triclinic BiGaO₆Te(010) surface in P1̄ (from the bulk band edges) was studied in ML-r²SCAN, where its ionization potential (IP) equals 6.8 eV. orthorhombic Cd₂S₃Zn(100) surface in Cmc2₁ (from the bulk band edges) was studied in ML-r²SCAN, where its ionization potential (IP) equals 6.3 eV. monoclinic O₆SrTaV(001) surface in P2₁/c (from the bulk band edges) was studied in ML-HSE06, where its ionization potential (IP) equals 8.2 eV. Within ML-r²SCAN, the (10-11) surface of Na6GeSe4 in P63mc (from the bulk band edges) is found to have an ionization potential (IP) of 3.4 eV. Within ML-HSE06, monoclinic O₅SSr₂(001) surface in C2/m (from the bulk band edges) is found to have an ionization potential (IP) of 6.5 eV. The (110) surface of K2TeO4 in C2/c (from the bulk band edges) was studied in ML-HSE06, where its ionization potential (IP) equals 6.0 eV. Within ML-HSE06, orthorhombic Mg₅Sb₄Zn(011) surface in I2₁2₁2₁ (from the bulk band edges) is found to have an ionization potential (IP) of 4.5 eV. tetragonal As₂Ca₄O(101) surface in I4/mmm (from the bulk band edges) was studied in ML-r²SCAN+rVV10, where its ionization potential (IP) equals 2.8 eV. tetragonal FeSe(102) surface in P4₂/mmc (from the bulk band edges) was studied in ML-r²SCAN, where its ionization potential (IP) equals 5.2 eV. Within ML-HSE06, hexagonal HO₁₂Sr₅V₃(0001) surface in P6₃/m (from the bulk band edges) is found to have an ionization potential (IP) of 6.3 eV. Within ML-r²SCAN+U, tetragonal MnO₆Sr₂Te(101) surface in I4/m (from the bulk band edges) is found to have an ionization potential (IP) of 3.3 eV. Within ML-r²SCAN, monoclinic GaO₃Ru(101̄) surface in C2/m (from the bulk band edges) is found to have an ionization potential (IP) of 4.9 eV. tetragonal Ba₃O₅Si(100) surface in I4/mcm (from the bulk band edges) was studied in ML-r²SCAN, where its ionization potential (IP) equals 2.6 eV. orthorhombic HfO₆SnTh(010) surface in Pna2₁ (from the bulk band edges) was studied in ML-HSE06, where its ionization potential (IP) equals 8.3 eV. Within ML-HSE06, monoclinic O₂SeSr₆Te₃(131) surface in C2/m (from the bulk band edges) is found to have an ionization potential (IP) of 4.4 eV. orthorhombic HfS₄Sr₂(201) surface in Pbam (from the bulk band edges) was studied in ML-HSE06, where its ionization potential (IP) equals 5.1 eV. monoclinic AgO₅PSn(110) surface in C2/c (from the bulk band edges) was studied in ML-r²SCAN, where its ionization potential (IP) equals 6.8 eV. Within ML-HSE06, triclinic Cl₃₄La₁₂O(100) surface in P1̄ (from the bulk band edges) is found to have an ionization potential (IP) of 8.3 eV. Within ML-r²SCAN, monoclinic CoKS₃Zr(010) surface in P2₁/m (from the bulk band edges) is found to have an ionization potential (IP) of 3.7 eV. rhombohedral Bi₂Mo₃O₁₂(011̄2) surface in R3 (from the bulk band edges) was studied in ML-HSE06, where its ionization potential (IP) equals 8.5 eV. Within ML-HSE06, monoclinic CoN₂O₆Sr₂(001) surface in C2/m (from the bulk band edges) is found to have an ionization potential (IP) of 5.1 eV. Within ML-HSE06, orthorhombic Ca₄Ge₃O₁₀(010) surface in Ccc2 (from the bulk band edges) is found to have an ionization potential (IP) of 7.0 eV. Within ML-HSE06, the (111) surface of Mg2PaN3 in C2/m (from the bulk band edges) is found to have an ionization potential (IP) of 4.3 eV. monoclinic LaMnO₄(010) surface in P2₁/c (from the bulk band edges) was studied in ML-r²SCAN+U, where its ionization potential (IP) equals 6.2 eV.